None of the values below was calculated or measured; each is a machine-learned estimate of what the named method would yield. Some random noise has been added.

Entry for Ga on Ge's site next to interstitial Mn in diamond-cubic Ge (Fd-3m): ML-estimated HSE E_bind (positive if bound) for neutral defects = about 1.64 eV.
The predicted interstitial trapping energy for one Ti atom in an interstitial position trapped by the vacancy-dopant cluster BV in diamond-cubic Ge (Fd-3m) (remark: all defects neutral), using ML-estimated HSE, is 4.3 eV.
The ML-estimated r²SCAN value of the minimum segregation energy (interface minus semiconductor interior, at the most favourable site) for the C_Si substitutional defect at the boundary between Si(001) and a film of amorphous Ta0.6Si0.4O2.3 (remark: an idealized interface; a learned potential made the glass) is -1.0 eV.
If you need the association energy (neutral pair from neutral constituents, energy released on pairing) for Pt on Si's site next to Ru on Si's site in zinc-blende SiGe (F-43m, an ordered alloy), ML-estimated HSE gives 0.3 eV.
The short answer is that the ML-estimated HSE E_bind for neutral pair from neutral constituents (positive means attraction) for a defect pair of substitutional Ba and Au in an interstitial position in diamond cubic silicon is about 2.64 eV.
Our ML-estimated HSE estimate of the binding energy (positive if they attract) (between neutral defects) for a pair made of a selenium vacancy and a substitutional hydrogen impurity at the selenium site (V_Se–H_Se) in 2H-WSe2 is 0.4 eV.
The ML-estimated r2SCAN+rVV10 prediction for the impurity-modified work of separation of RuAl(110) in contact with tungsten carbide-type MoC(10-10) across an interface containing Ti at 2.7 atoms per nm² (remark: this method has passed no lab check, and failed one on pairs that react) is 3.3 J/m2.
